Within ML-r²SCAN+rVV10 with HSE06 band edges, P43212 ZnP2(001) on Pnma YScO3(100), fit 2 is found to have a valence band offset ΔEv (positive if lower in YScO3) of 2.51 eV. P42/ncm AuI(001) on Fm-3m PrN(100) was studied in ML-r²SCAN+rVV10 with HSE06 band edges (remark: 4f levels left out), where its valence band offset ΔEv (positive if lower in PrN) equals -0.89 eV. Within ML-r²SCAN+rVV10 with HSE06 band edges, the HfSiO4 (110) [I41/amd]/Si2CN4 (100) [Aea2] heterojunction is found to have a valence band offset ΔEv (positive if lower in Si2CN4) of -2.13 eV. Within ML-r²SCAN+rVV10 with HSE06 band edges, the KF (100) [Fm-3m]/SrBi2O4 (100) [C2/m] heterojunction is found to have a valence band offset ΔEv (positive if lower in SrBi2O4) of -2.86 eV. Within ML-r²SCAN+rVV10 with HSE06 band edges, the In2O3 (100) [Ia-3]/Si (110) [Fd-3m] heterojunction, coincidence cell 2 is found to have a valence band offset ΔEv (positive if lower in Si) of -2.48 eV. the InAs (110) [F-43m]/InGaAs2 (100) [P-4m2] [zincblende (110)] heterojunction was studied in ML-r²SCAN+rVV10 with HSE06 band edges, where its valence band offset ΔEv (positive if lower in InGaAs2) equals -0.13 eV. Within ML-r²SCAN+rVV10 with HSE06 band edges, Pm-3m SrTiO3(100) on I-42d CuBS2(103) is found to have a valence band offset ΔEv (positive if lower in CuBS2) of -0.85 eV. the LiRhO2 (10-14) [R-3m]/BaMg2Sb2 (0001) [P-3m1] heterojunction was studied in ML-r²SCAN+rVV10 with HSE06 band edges, where its valence band offset ΔEv (positive if lower in BaMg2Sb2) equals -1.15 eV. Pm-3m BaZrO3(100) on Fm-3m BaF2(110) was studied in ML-r²SCAN+rVV10 with HSE06 band edges, where its valence band offset ΔEv (positive if lower in BaF2) equals 3.01 eV. the SrO (100) [Fm-3m]/GeS (001) [Pnma] heterojunction was studied in ML-r²SCAN+rVV10 with HSE06 band edges, where its valence band offset ΔEv (positive if lower in GeS) equals -1.69 eV. Within ML-r²SCAN+rVV10 with HSE06 band edges, the SrF2 (111) [Fm-3m]/SnO2 (110) [P42/mnm] heterojunction, coincidence cell 4 is found to have a valence band offset ΔEv (positive if lower in SnO2) of -2.01 eV. Within ML-r²SCAN+rVV10 with HSE06 band edges, the SnTe (111) [Fm-3m]/ZnS (0001)A [P63mc] [4H polytype] heterojunction is found to have a valence band offset ΔEv (positive if lower in ZnS) of 2.41 eV. Within ML-r²SCAN+rVV10 with HSE06 band edges, the AuI (001) [P42/ncm]/BP (110) [F-43m] heterojunction is found to have a valence band offset ΔEv (positive if lower in BP) of 0.54 eV. Within ML-r²SCAN+rVV10 with HSE06 band edges, the Ar (110) [Fm-3m]/AlInP2 (112) [P-4m2] [zincblende (110)] heterojunction is found to have a valence band offset ΔEv (positive if lower in AlInP2) of -5.46 eV. Within ML-r²SCAN+rVV10 with HSE06 band edges, the SrZn2P2 (0001) [P-3m1]/RbLuO2 (0001) [R-3m] heterojunction is found to have a valence band offset ΔEv (positive if lower in RbLuO2) of -0.62 eV. the FeSe2 (101) [Pnnm]/TiNiSn (110) [F-43m] heterojunction was studied in ML-r²SCAN+rVV10 with HSE06 band edges, where its valence band offset ΔEv (positive if lower in TiNiSn) equals -0.21 eV. the MoS2 (0001) [R3m]/MgAl2Se4 (0001) [R-3m] heterojunction was studied in ML-r²SCAN+rVV10 with HSE06 band edges, where its valence band offset ΔEv (positive if lower in MgAl2Se4) equals -0.31 eV. Within ML-r²SCAN+rVV10 with HSE06 band edges, Fm-3m KH(100) on Pnma GeSe(100) is found to have a valence band offset ΔEv (positive if lower in GeSe) of -0.77 eV. the GeTe (11-20) [R3m]/FeBO3 (10-14) [R-3c] heterojunction, coincidence cell 2 was studied in ML-r²SCAN+rVV10 with HSE06 band edges, where its valence band offset ΔEv (positive if lower in FeBO3) equals 2.95 eV. F-43m BN(100) on Pm-3m SrTiO3(100), fit 2 was studied in ML-r²SCAN+rVV10 with HSE06 band edges, where its valence band offset ΔEv (positive if lower in SrTiO3) equals 1.41 eV. Within ML-r²SCAN+rVV10 with HSE06 band edges, P4mm BaTiO3(100) on I-42d AgAlS2(110) is found to have a valence band offset ΔEv (positive if lower in AgAlS2) of -1.77 eV. the PbCl2 (001) [Pnma]/MgTi2O5 (001) [Cmcm] heterojunction was studied in ML-r²SCAN+rVV10 with HSE06 band edges, where its valence band offset ΔEv (positive if lower in MgTi2O5) equals 0.17 eV. the BaZrO3 (100) [Pm-3m]/K2MgH4 (001) [I4/mmm] heterojunction was studied in ML-r²SCAN+rVV10 with HSE06 band edges, where its valence band offset ΔEv (positive if lower in K2MgH4) equals -0.65 eV. the ZrO2 (111) [Fm-3m]/CaF2 (110) [Fm-3m] heterojunction was studied in ML-r²SCAN+rVV10 with HSE06 band edges, where its valence band offset ΔEv (positive if lower in CaF2) equals 2.62 eV.